Estimated by a model fitted to DFT

| compound | symmetry | case | method | fixed-charge binding energy (q = +2) [eV] |
|---|---|---|---|---|
| 4H-SiC | P63mc | complex of substitutional chlorine on the carbon sublattice and cobalt replacing a carbon atom | ML-predicted HSE06 | 1.62 |